Machine-learning estimates, not calculations

ML-predicted HSE06 gives a Lu-on-Hf substitution complexed with a Zr-on-Hf substitution in orthorhombic HfO₂ (Pca2₁, no. 29) a pairing energy (neutral pair from neutral constituents, > 0 is attractive) of -0.01 eV. ML-estimated HSE06 predicts that a Zr-on-Sn substitution complexed with an O self-interstitial in rutile SnO₂ (P4₂/mnm, no. 136) has a pairing energy (Zr_{Sn}⁰ + Oᵢ⁰ ⇌ (Zr_{Sn}–Oᵢ)⁰, > 0 is attractive) of 0.61 eV. ML-predicted HSE06 gives a Cl-on-O substitution complexed with a Hf-on-Zr substitution in monoclinic ZrO₂ (P2₁/c, no. 14) a pairing energy (Cl_{O}⁺ + Hf_{Zr}⁰ ⇌ (Cl_{O}–Hf_{Zr})⁺, > 0 is attractive) of 0 eV. surrogate HSE06 gives a F-on-O substitution complexed with a F-on-O substitution in cuprite Cu₂O a pairing energy (F_{O}⁺ + F_{O}⁺ ⇌ (F_{O}–F_{O})²⁺, > 0 is attractive) of -0.44 eV. estimated HSE06 gives a Fe-on-In substitution complexed with a Mo-on-In substitution in c-In₂O₃ a pairing energy (Fe_{In}⁰ + Mo_{In}²⁺ ⇌ (Fe_{In}–Mo_{In})²⁺, > 0 is attractive) of 0.56 eV. ML-HSE06 predicts that an As-on-Si substitution complexed with a B-on-Si substitution in quartz (SiO₂) (P3₂21, no. 154) has a pairing energy (neutral pair from neutral constituents, > 0 is attractive) of 3.99 eV. ML-predicted HSE06 predicts that a Sr-on-Al substitution complexed with the N interstitial in θ-Al₂O₃ (C2/m, no. 12) has a pairing energy (Sr_{Al}⁻ + Nᵢ⁻ ⇌ (Sr_{Al}–Nᵢ)²⁻, > 0 is attractive) of -0.4 eV. ML-HSE06 gives Ag on a lattice site complexed with the Cl interstitial in diamond cubic Si (Fd3̄m, no. 227) a pairing energy (Ag_{Si}⁻ + Clᵢ⁰ ⇌ (Ag_{Si}–Clᵢ)⁻, > 0 is attractive) of 1.45 eV. ML-HSE06 predicts that a Na-on-In substitution complexed with a Se-on-P substitution in zincblende InP (F4̄3m, no. 216) has a pairing energy (n-type limit, EF = Ec, > 0 is attractive) of 1.01 eV. ML-estimated HSE06 predicts that a Te-on-O substitution complexed with a Ga self-interstitial in monoclinic Ga₂O₃ has a pairing energy (Te_{O}⁴⁺ + Gaᵢ³⁺ ⇌ (Te_{O}–Gaᵢ)⁷⁺, > 0 is attractive) of -2.3 eV. surrogate HSE06 gives the Mn interstitial complexed with an O self-interstitial in cubic Y₂O₃ a pairing energy (neutral pair from neutral constituents, > 0 is attractive) of 3.78 eV. ML-HSE06 gives a Be-on-Si substitution complexed with a Ge-on-Si substitution in zincblende SiC a pairing energy (Be_{Si}⁻ + Ge_{Si}⁰ ⇌ (Be_{Si}–Ge_{Si})⁻, > 0 is attractive) of -0.03 eV. ML-HSE06 predicts that an In-on-Hf substitution complexed with a Sr-on-Si substitution in hafnon (HfSiO₄) has a pairing energy (In_{Hf}⁻ + Sr_{Si}²⁺ ⇌ (In_{Hf}–Sr_{Si})⁺, > 0 is attractive) of 1.04 eV. ML-estimated HSE06 gives a Be-on-Ga substitution complexed with the H interstitial in wurtzite GaN (P6₃mc, no. 186) a pairing energy (Be_{Ga}⁻ + Hᵢ⁺ ⇌ (Be_{Ga}–Hᵢ)⁰, > 0 is attractive) of 1.64 eV. surrogate HSE06 predicts that a Re-on-Sn substitution complexed with a Sr-on-Sn substitution in romarchite (SnO) has a pairing energy (p-type limit, EF = Ev, > 0 is attractive) of 0.04 eV. ML-predicted HSE06 predicts that a Sb-on-Ge substitution complexed with the Be interstitial in argutite (GeO₂) has a pairing energy (EF = Ev + Eg/2, > 0 is attractive) of -0.83 eV. surrogate HSE06 predicts that an As-on-N substitution complexed with a Be-on-B substitution in zincblende BN has a pairing energy (neutral pair from neutral constituents, > 0 is attractive) of 1.72 eV. ML-estimated HSE06 gives a Re-on-Mo substitution complexed with a W-on-Mo substitution in molybdenite (MoS₂) (P6₃/mmc, no. 194) a pairing energy (Re_{Mo}⁺ + W_{Mo}⁰ ⇌ (Re_{Mo}–W_{Mo})⁺, > 0 is attractive) of -0.19 eV. ML-estimated HSE06 predicts that a H-on-Ge substitution complexed with a P-on-Ge substitution in zincblende SiGe (ordered alloy phase) has a pairing energy (neutral pair from neutral constituents, > 0 is attractive) of 1.49 eV. ML-predicted HSE06 predicts that a F-on-O substitution complexed with a Zr-on-Al substitution in rhombohedral perovskite LaAlO₃ has a pairing energy (neutral pair from neutral constituents, > 0 is attractive) of 0.13 eV. surrogate HSE06 gives a Se-on-N substitution complexed with an Y-on-Al substitution in wurtzite AlN (P6₃mc, no. 186) a pairing energy (neutral pair from neutral constituents, > 0 is attractive) of 0.27 eV. surrogate HSE06 gives a La-on-Zn substitution complexed with the C interstitial in zincite (ZnO) a pairing energy (n-type limit, EF = Ec, > 0 is attractive) of 0.24 eV. surrogate HSE06 predicts that Be on a lattice site complexed with the Na interstitial in cubic diamond (C) has a pairing energy (Be_{C}⁰ + Naᵢ⁺ ⇌ (Be_{C}–Naᵢ)⁺, > 0 is attractive) of 1.81 eV. estimated HSE06 gives Sn on a lattice site complexed with the N interstitial in α-Ge a pairing energy (Sn_{Ge}⁰ + Nᵢ⁰ ⇌ (Sn_{Ge}–Nᵢ)⁰, > 0 is attractive) of 0.2 eV.